# Approximate values from a learned model

Hf4ZnP2Bi (P-6m2) was studied in ML-r²SCAN, where its plasma frequency equals 3.24 eV.
Within ML-r2SCAN+rVV10, Sr3ScP3 (Pnma) is found to have a bulk modulus of 47.0 GPa.
amorphous Si0.7Nb0.3O2.15 on GaN was studied in ML-r2SCAN with hybrid band edges (remark: a learned potential made the glass; this method failed a lab check), where its electron barrier equals 1.89 eV.
The (010) face of BaCaPr2Co4O12 (Cm) was studied in ML-r²SCAN, where its surface energy equals 1.27 J/m².
Within ML-r²SCAN, Ti4AgIn3 (P4/mmm) is found to have a predicted band gap of 0.00 eV.
Fe2Co7Ni (C2/m) was studied in ML-r2SCAN, from the Fermi surface, where its mean plasma frequency equals 6.59 eV.
Within ML-r²SCAN, glassy Fe–Co–B (34 at.% Fe, 27 at.% Co and 39 at.% B) (remark: a learned potential made the glass) is found to have a formation energy of -0.04 eV/atom.
the Ta (110)/BaSO4 (100) interface was studied in ML-r2SCAN+rVV10 (remark: this method failed a lab check), where its work of separation equals 0.87 J/m².